Estimates, from a fitted model

# ML-estimated volume per atom [Å³]; ML-estimated coefficient of thermal conductivity [W m⁻¹ K⁻¹]
MgMo4Na6O16 14.33 1.99
CeGa3 20.9 15.5
CdF6V 14.01 2.03
NdTiSi (P4/nmm) 21.5 4.89
H10VC2Se2O12F6 10.93 1.22
Zr3NbSn1.92In0.08C2 (P3m1) 17.12 22.2
Ba2K4NiO15P4 14.50 2.06
CsF6FeRb2 18.97 1.26
orthorhombic Ba5Si9 (Fdd2) 28.1 1.31
CeNdO3 15.65 2.45
BrCa2O12P3Pb3 14.66 1.14
AsAu5Cl 20.0 13.2
C2Cd2F3O6Y 12.11 1.46
Al2PtRh 13.75 31.2
AlKTe2 32.5 1.21
KRb2P2H8NO6 12.90 0.81
ZnF2(Cs2O)2(C4Cs4N2) 27.1 0.56
RbBi 43.5 0.86
HoMg2Si2 20.1 17.3
Ca2Co2NiO2S2 14.60 2.98
MoClO 17.00 8.2
SrZnSi4O10 13.41 1.95
O11P2Pb2S2 13.41 1.48
Sb3Sn 29.4 14.5